* Gd2Si2O7 (P1): ML-r2SCAN and HSE06 maximum longitudinal piezoelectric strain coefficient 6.8 pC/N
* Dy<sub>6</sub>OCl<sub>11</sub> (Cm): ML-r2SCAN+U and HSE06 maximum longitudinal piezoelectric strain coefficient 4.6 pC/N
* apatite-type Ba<sub>5</sub>Re<sub>3</sub>O<sub>15</sub>I: ML-r2SCAN maximum longitudinal piezoelectric strain coefficient 5.2 pC/N
* FeSSbO<sub>6</sub> (P4<sub>2</sub>nm): ML-r2SCAN+U and HSE06 maximum longitudinal piezoelectric strain coefficient 6.2 pC/N
* Ba<sub>2</sub>CaAs<sub>2</sub> (Cmc2<sub>1</sub>): ML-r2SCAN+rVV10 and r2SCAN maximum longitudinal piezoelectric strain coefficient 7.9 pC/N
* TiCu<sub>2</sub>SnSe<sub>2</sub>O<sub>10</sub> (Pnn2): ML-r2SCAN maximum longitudinal piezoelectric strain coefficient 5.5 pC/N
* SiMo<sub>3</sub>Se<sub>8</sub> (P-6m2): ML-r2SCAN+rVV10 and r2SCAN maximum longitudinal piezoelectric strain coefficient 1.0 pC/N
* MgMnTeO<sub>6</sub> (P4<sub>2</sub>nm): ML-r2SCAN+U and HSE06 maximum longitudinal piezoelectric strain coefficient 0.3 pC/N
* Zn3OSe2 (Cc): ML-r2SCAN maximum longitudinal piezoelectric strain coefficient 3.4 pC/N
* Ra<sub>3</sub>Fe<sub>3</sub>VSi<sub>2</sub>O<sub>14</sub> (P321): ML-r2SCAN+U and HSE06 maximum longitudinal piezoelectric strain coefficient 9.2 pC/N
* NaGaSi (F-43m): ML-r2SCAN maximum longitudinal piezoelectric strain coefficient 2.2 pC/N
* Sn2(PO4)Br (Ama2): ML-r2SCAN maximum longitudinal piezoelectric strain coefficient 12.5 pC/N
* wurtzite-stannite Cu<sub>2</sub>CdSiS<sub>4</sub>: ML-r2SCAN maximum longitudinal piezoelectric strain coefficient 4.0 pC/N
* ordered ZnSe<sub>0.875</sub>S<sub>0.125</sub> (F-43m): ML-r2SCAN maximum longitudinal piezoelectric strain coefficient 0.2 pC/N
* Ca<sub>2</sub>ZrSiO<sub>6</sub> (R3): ML-r2SCAN maximum longitudinal piezoelectric strain coefficient 17.5 pC/N
* zincblende ScP: ML-r2SCAN maximum longitudinal piezoelectric strain coefficient 4.0 pC/N
* Ca<sub>2</sub>Sn<sub>3</sub>O<sub>8</sub> (P6<sub>3</sub>mc): ML-r2SCAN maximum longitudinal piezoelectric strain coefficient 6.3 pC/N
* NaSrGaTe<sub>3</sub> (Cm): ML-r2SCAN+rVV10 and r2SCAN maximum longitudinal piezoelectric strain coefficient 13.8 pC/N
* BaMg<sub>2</sub>Si<sub>2</sub>O<sub>7</sub> (Pmn2<sub>1</sub>): ML-r2SCAN maximum longitudinal piezoelectric strain coefficient 7.4 pC/N
* Sr<sub>4</sub>Ca<sub>2</sub>Pu<sub>9</sub>O<sub>24</sub> (P6<sub>3</sub>mc): ML-r2SCAN maximum longitudinal piezoelectric strain coefficient 2.3 pC/N
* La3AlCaS7 (P63): ML-r2SCAN and HSE06 maximum longitudinal piezoelectric strain coefficient 42.4 pC/N
* ordered MgSe<sub>0.875</sub>Te<sub>0.125</sub> (F-43m): ML-r2SCAN maximum longitudinal piezoelectric strain coefficient 5.6 pC/N
* ErAlO<sub>4</sub> (I4<sub>1</sub>22): ML-r2SCAN+U and HSE06 maximum longitudinal piezoelectric strain coefficient 0.3 pC/N
* K<sub>2</sub>SrP<sub>4</sub>O<sub>12</sub> (I-4): ML-r2SCAN maximum longitudinal piezoelectric strain coefficient 5.1 pC/N